Estimates for ideal, clean interfaces

{"compound": "cubic NaF(100) on cubic NaCl(100)", "method": "surrogate r2SCAN+rVV10", "W_sep [J/m²]": 0.26}
{"compound": "hexagonal YCu5(0001) on cubic ScNiBi(110)", "method": "surrogate r2SCAN+rVV10", "remark": "this method failed a lab check: work of separation", "W_sep [J/m²]": 2.46}
{"compound": "Fm-3m Cu(100) on I4/mmm Hf3Te2(001)", "method": "surrogate r2SCAN+rVV10", "W_sep [J/m²]": 1.06}
{"compound": "P63/mmc Zn(0001) on Fm-3m Na2Te(110)", "method": "surrogate r2SCAN+rVV10", "remark": "this method failed a lab check: work of separation", "W_sep [J/m²]": 0.62}
{"compound": "rhombohedral RbTmS2(10-11) on rhombohedral Sr2NBr(10-11)", "method": "surrogate r2SCAN+rVV10", "W_sep [J/m²]": 0.82}
{"compound": "Cmcm Nb2B3(010) on Fm-3m PbTe(110)", "method": "surrogate r2SCAN+rVV10", "remark": "this method failed a lab check: work of separation", "W_sep [J/m²]": 1.82}
{"compound": "P63/mmc Zr2InN(10-10) on Pnma NiSi(001)", "method": "surrogate r2SCAN+rVV10", "W_sep [J/m²]": 2.71}
{"compound": "monoclinic TaAs2(20-1) on hexagonal Hf2S(10-12)", "method": "surrogate r2SCAN+rVV10", "W_sep [J/m²]": 3.66}
{"compound": "Ce(111) bonded to TaN(10−10) (tungsten carbide structure)", "method": "surrogate r2SCAN+rVV10", "remark": "this method has passed no lab check, and failed one on pairs that react", "W_sep [J/m²]": 3.14}
{"compound": "hexagonal Zr5Al3C(10-10) on monoclinic Nb2Se3(10-1)", "method": "surrogate r2SCAN+rVV10", "W_sep [J/m²]": 1.52}
{"compound": "Sn(100) on V2C(110) (ζ-Fe2N structure)", "method": "surrogate r2SCAN+rVV10", "remark": "this method has passed no lab check, and failed one on pairs that react", "W_sep [J/m²]": 2.73}
{"compound": "Pt3Sn(111) bonded to Na2O(110) (antifluorite type)", "method": "surrogate r2SCAN+rVV10", "remark": "this method failed a lab check: a work of adhesion's change between two substrates", "W_sep [J/m²]": 1.16}
{"compound": "3C-Ag(100) on orthorhombic PtGe2(110)", "method": "surrogate r2SCAN+rVV10", "W_sep [J/m²]": 1.62}
{"compound": "P4/nmm AgLaOS(102) on Fm-3m MgO(100)", "method": "surrogate r2SCAN+rVV10", "W_sep [J/m²]": 0.83}
{"compound": "rhombohedral KNdTe2(10-14) on NaCl-type KI(110)", "method": "surrogate r2SCAN+rVV10", "W_sep [J/m²]": 0.3}
{"compound": "tetragonal MgSiAs2(001) on cubic Mg3NF3(100)", "method": "surrogate r2SCAN+rVV10", "W_sep [J/m²]": 0.96}